{"compound": "ZrBe2P2", "space_group": "P-6m2, #187", "method": "ML-r²SCAN", "incompressibility [GPa]": 124}
{"compound": "TaZnSb4", "space_group": "Amm2, #38", "method": "ML-r²SCAN", "incompressibility [GPa]": 77}
{"compound": "Ni3Si3O6N2", "space_group": "R3, #146", "method": "ML-r²SCAN", "incompressibility [GPa]": 119}
{"compound": "Ti5Se", "space_group": "Cmcm, #63", "method": "ML-r²SCAN", "incompressibility [GPa]": 116}
{"compound": "ScTiP2", "space_group": "C2/m, #12", "method": "ML-r²SCAN", "incompressibility [GPa]": 120}
{"compound": "Ba2CdBr6", "space_group": "P2_1/c, #14", "method": "ML-r2SCAN+rVV10", "incompressibility [GPa]": 24.9}
{"compound": "CdZrN2", "space_group": "P-1, #2", "method": "ML-r2SCAN+rVV10", "incompressibility [GPa]": 167}
{"compound": "MgIn2SiO6", "space_group": "P2_1/c, #14", "method": "ML-GGA-PBEsol", "incompressibility [GPa]": 178}
{"compound": "Ta4NbS8", "space_group": "R3", "method": "ML-LDA", "incompressibility [GPa]": 111}
{"compound": "YCu4Zn", "space_group": "F-43m, #216", "method": "ML-r²SCAN", "incompressibility [GPa]": 120}
{"compound": "Mg7VO8", "space_group": "Pmmm, #47", "method": "ML-r2SCAN+U+rVV10", "incompressibility [GPa]": 172}
{"compound": "ZnNi3O7", "space_group": "R-3", "method": "ML-r²SCAN", "incompressibility [GPa]": 115}